Sn2PS10 in P21212; ML-r²SCAN and r²SCAN+rVV10; high-frequency dielectric constant 4.93
monoclinic RbCsSiF₆ in P2₁/m; ML-HSE06; high-frequency dielectric constant 1.96
trigonal Mo₃La₆O₁₄ in P3; ML-HSE06; high-frequency dielectric constant 4.91
triclinic Ni₂CrTi₈MgY₂O₂₆ in P1; ML-HSE06; high-frequency dielectric constant 5.39
orthorhombic silicon tetrafluoride in Pmn2₁; ML-r2SCAN; high-frequency dielectric constant 1.86
RbCdAuS2 in Pcca; ML-r²SCAN and r²SCAN+rVV10; high-frequency dielectric constant 4.76
trigonal LaBiTeO₆ in P312; ML-HSE06; high-frequency dielectric constant 4.28
orthorhombic rubidium tin bromide in Pnma; ML-HSE06; high-frequency dielectric constant 4.15
orthorhombic TaAgK₂S₄ in Fddd; ML-HSEsol; high-frequency dielectric constant 3.86
triclinic CoK₄Si₂O₇ in P1̄; ML-HSE06; high-frequency dielectric constant 2.51
monoclinic Hg₂Sn₂Ag₄Te₂Se₃S₃ in P2₁; ML-r²SCANh; high-frequency dielectric constant 8.3
rhombohedral Cr₂MnKSe₃S₁₀ in R3c; ML-r²SCAN and r²SCAN+rVV10; high-frequency dielectric constant 7.85
Li10Zn3Ag2Hg3Se6S6 in Cc; ML-r2SCAN; high-frequency dielectric constant 5.66
rhombohedral MnBe₄O₅ in R3m; ML-r²SCAN+U and HSE06; high-frequency dielectric constant 3.24
monoclinic TaAgSrS₄ in P2₁/m; ML-r²SCAN and r²SCAN+rVV10; high-frequency dielectric constant 5.35
triclinic PbV₂P₄O₁₄ in P1̄; ML-HSE06; high-frequency dielectric constant 3.15
tetragonal BiAl₂Sb in I4̄2d; ML-r2SCAN; ε∞ (r2SCAN) 12.3
hexagonal SnLiBO₃ in P6₃; ML-HSE06; high-frequency dielectric constant 3.47
CaPb2TeO6 in P21/c; ML-HSE06; high-frequency dielectric constant 4.63
monoclinic Ni₂K₃SbO₆ in C2/m; ML-HSE06; high-frequency dielectric constant 3.44
tetragonal HfSnMg₂N₄ in I4̄; ML-r2SCAN; high-frequency dielectric constant 5.30
trigonal InBaGeH in P3m1; ML-r2SCAN; high-frequency dielectric constant 15.2
tetragonal AgTmS₂ in I4₁md; ML-r2SCAN; ε∞ (r2SCAN) 6.88
tetragonal MgLi₆Se₄ in P4̄2m; ML-r²SCAN and r²SCAN+rVV10; high-frequency dielectric constant 4.11